Machine-learning estimates, not calculations

| crystal | functional | remark | result |
|---|---|---|---|
| P4/mmm NbIr(110) on P-3m1 Ce2N2Se(01-11) | estimated r2SCAN+rVV10 | this method failed a lab check: work of separation | separation work 2.7 J/m² |
| LaGaO3 (100) covered by TlInSe2 (110) | estimated r2SCAN+rVV10 | - | separation work 1 J/m² |
| hexagonal NbN (10-10) covered by PdCoO2 (01-15) | estimated r2SCAN+rVV10 | - | separation work 2.1 J/m² |
| Ta2Te3 (20-1) covered by IrO2 (101) | estimated r2SCAN+rVV10 | - | separation work 0.6 J/m² |
| SiO2 (100) [I-42d] covered by CaAg (111) | estimated r2SCAN+rVV10 | this method failed a lab check: work of separation | separation work 2.7 J/m² |
| P4/mmm TaRu(110) on P63/mmc C(0001) | estimated r2SCAN+rVV10 | - | separation work 1 J/m² |
| BeO2H2 (001) covered by MgF2 (100) | estimated r2SCAN+rVV10 | - | separation work 1.1 J/m² |
| Al (001)/Ni2Si (101) | estimated r2SCAN+rVV10 | this method has passed no lab check, and failed one on pairs that react | ideal work of separation (W_sep) 3.2 J/m² |
| SnO2 (110) covered by Co2MnAl (110) | estimated r2SCAN+rVV10 | this method failed a lab check: work of separation | separation work 2 J/m² |
| Fm-3m CaF2(111) on R-3m KErTe2(0001) | estimated r2SCAN+rVV10 | - | separation work 0.2 J/m² |
| PtSi (101) covered by YPt3 (110) | estimated r2SCAN+rVV10 | - | separation work 3.6 J/m² |
| Po (100) covered by NbP (001) | estimated r2SCAN+rVV10 | - | separation work 2.8 J/m² |
| Fd-3m MgCu2(100) on Cmcm ScSi(010) | estimated r2SCAN+rVV10 | - | separation work 2.2 J/m² |
| PdGa (100) covered by CoGa (111) | estimated r2SCAN+rVV10 | - | separation work 3.3 J/m² |
| P63/mmc LiNbO2(0001) on I-42d SiO2(101) | estimated r2SCAN+rVV10 | - | separation work 1.5 J/m² |
| Ti3Ge (110) covered by HoRh (110) | estimated r2SCAN+rVV10 | - | separation work 3 J/m² |
| Fm-3m NiSi2(110) on P63mc ZnO(11-20) | estimated r2SCAN+rVV10 | this method failed a lab check: work of separation | separation work 1.4 J/m² |
| Mo (100) covered by W2C (111) | estimated r2SCAN+rVV10 | - | separation work 5.7 J/m² |
| Pnma NiSi(001) on C2 Ni5Ge3(110) | estimated r2SCAN+rVV10 | - | separation work 3.5 J/m² |
| P4/mmm TiAl(110) on P42/nmc Nb4O5(100) | estimated r2SCAN+rVV10 | - | separation work 3.1 J/m² |
| Cr2AlC (0001) covered by MoSi2 (110) | estimated r2SCAN+rVV10 | - | separation work 5.1 J/m² |
| Ba (110)/BaWO4 (101) | estimated r2SCAN+rVV10 | this method failed a lab check: a work of adhesion's change between two substrates | ideal work of separation (W_sep) 0.7 J/m² |
| TiSi2 (010) [Cmcm] covered by hexagonal C (0001) | estimated r2SCAN+rVV10 | - | separation work 0.8 J/m² |
| ZnAl2O4 (111) covered by LaPt2 (111) | estimated r2SCAN+rVV10 | this method failed a lab check: work of separation | separation work 3.9 J/m² |